Machine-learning estimates:

Q: What does an ML model of a learned potential give for glassy As10Si26Te64?
A: The specific mass is 4.49 g/cm^3.

Task: estimate the ML-r²SCAN+rVV10 result for cubic Cu3NbPo4 (P-43m, #215).
Answer: modulus of rigidity (G) 20.8 GPa

Q: What does ML-r²SCAN+rVV10 with HSE06 band edges give for Se_B in orthorhombic BaB2Se4 (Fddd, #70) (remark: further charges may be stable)?
A: The charge-state transition level (+1/0) referenced to the VBM is 0.95 eV.

Task: estimate the ML-r2SCAN meta-GGA result for hexagonal Ca3S4 (P6_3/m, #176) (absolute temperature 300 K).
Answer: phonon thermal conductivity of the isotopically pure crystal 2.64 W/(m·K)

Q: What does ML-r²SCAN+rVV10 give for triclinic Cs3B4H21C24SF16 (P1, #1)?
A: The effective mass of a hole (m*h) is 8.6 m0.

Q: What does ML-r²SCAN+rVV10 give for glassy ZnYOxNy (Zn:Y = 67:33, O:N = 40:60) (remark: a learned potential made the glass)?
A: The modulus of elasticity is 100 GPa.

Task: estimate the ML-r²SCAN+rVV10 with HSE06 band edges result for cubic tantalum(111)/tetragonal InGaAs2(001) [zincblende (100)] (remark: this method failed a lab check).
Answer: n-type barrier height 0.09 eV

Task: estimate the ML-r²SCAN+rVV10 with HSE06 band edges result for monoclinic niobium diantimonide (001)/trigonal CaCd2P2(10-11) (remark: this method failed a lab check).
Answer: n-type barrier height 0.68 eV

Task: estimate the ML-r²SCAN+rVV10 result for the ditungsten carbide (111) (ζ-Fe2N structure)/titanium aluminide (101) interface (remark: this method failed a lab check).
Answer: work of separation W_sep 3.80 J/m2

Q: What does ML-r²SCAN+rVV10 give for amorphous Bi67Ba33 at 2.394 g/cm³ (remark: a learned potential made the glass)?
A: The modulus of elasticity is 37.4 GPa.

Task: estimate the ML-r²SCAN+rVV10 result for P4/mmm FePt(100) on Fm-3m Mg2Sn(111) (remark: this method failed a lab check).
Answer: work of separation W_sep 2.64 J/m2

Q: What does ML-r²SCAN+U+rVV10 give for orthorhombic V3SBr7 (Pcca, #54) (remark: without LO-TO splitting)?
A: The highest-frequency Γ mode without LO–TO splitting is 388 cm-1.